Surrogate-model predictions

crystal, symmetry, case, theory, result
4H-SiC, "P6₃mc, no. 186", Cuᵢ-B_Si, ML-estimated HSE06 hybrid DFT, E_bind for (B_Si-Cuᵢ)× formed from B_Si′ + Cuᵢ• (> 0 is attractive) 1.47 eV
monoclinic HfO₂, -, Sc_Hf-P_O, ML-estimated HSE06 hybrid DFT, E_bind for neutral defects (> 0 is attractive) 2.63 eV
GaN, -, F_N-C_N, estimated HSE06 hybrid DFT, E_bind for (C_N-F_N)• formed from C_N′ + F_N•• (> 0 is attractive) 1.12 eV
MgO, Fm-3m, "P on O's site next to interstitial vanadium (V, which isn't a vacancy)", ML-estimated HSE06 hybrid DFT, E_bind for (P_O-vanadiumᵢ)•••• formed from P_O• + vanadiumᵢ••• (> 0 is attractive) -0.3 eV
alpha-Al₂O₃, -, Coᵢ-N_O, ML-estimated HSE06 hybrid DFT, E_bind for (N_O-Coᵢ)•• formed from N_O× + Coᵢ•• (> 0 is attractive) 1.14 eV
ZnO, -, Crᵢ-Na_Zn, ML-estimated HSE06 hybrid DFT, E_bind for (Na_Zn-Crᵢ)× formed from Na_Zn′ + Crᵢ• (> 0 is attractive) 0.86 eV
α-quartz SiO2, P3221, F on O's site next to interstitial K, ML-predicted HSE06 hybrid DFT, E_bind for (F_O-Kᵢ)′′ formed from F_O′ + Kᵢ′ (> 0 is attractive) 0 eV
monoclinic ZrO₂, "P2₁/c, no. 14", P_Zr-Ba_Zr, ML-estimated HSE06 hybrid DFT, E_bind for (Ba_Zr-P_Zr)• formed from Ba_Zr× + P_Zr• (> 0 is attractive) 1.54 eV
InGaZnO4, P2/m, "Be on Zn's site next to a vacancy of O, an ordered alloy", surrogate HSE06 hybrid DFT, E_bind for neutral defects (> 0 is attractive) -0.05 eV
zinc-blende Si₀.₅Ge₀.₅, -, "Niᵢ-B_Ge, an ordered alloy", estimated HSE06 hybrid DFT, E_bind for (B_Ge-Niᵢ)× formed from B_Ge′ + Niᵢ• (> 0 is attractive) 0.49 eV
hexagonal La₂O₃, "P-3m1, no. 164", Nᵢ-Coᵢ, estimated HSE06 hybrid DFT, E_bind for neutral defects (> 0 is attractive) 2.08 eV
β-Ga₂O₃, -, Oᵢ-C_Ga, ML-estimated HSE06 hybrid DFT, E_bind for (C_Ga-Oᵢ)′ formed from C_Ga• + Oᵢ′′ (> 0 is attractive) 2.39 eV